A fitted model's guesses for possibly hypothetical materials:

K5Hf2F13 (#12) by ML-r²SCAN with spin–orbit coupling => spin-splitting coefficient αCB 0.0000 eV Å
Zr2CoO9 (P21/m) by ML-r²SCAN+rVV10 => energy separation ΔE to the next valence band 0.015 eV
Ge18H38InN14Ni (P-1) by ML-r²SCAN+rVV10 shifted to the HSE06 gap => maximum theoretical PV efficiency for a 0.5-micrometer-thick absorber (direct absorption only) 3.0 %
CoGeS3 (Pm-3), S on Co's site by ML-HSE06 (remark: further charges may be stable) => acceptor level (0/-) below Ec 0.92 eV
YAu4In (#65) by ML-r²SCAN => transverse wave speed cT 1.44 km s⁻¹
Rb2SOF4 (Cmcm) by ML-r²SCAN => Young's modulus of elasticity 25.2 GPa
Au8Pd2Bi (#225) by ML-r²SCAN => absorptive part of the interband relative permittivity at 1.25 eV 31.1
Sc3SnPd12 (#123) by ML-r²SCAN => absorption cross section per unit volume of a small sphere in water from 400 to 700 nm 9.8 μm²/μm³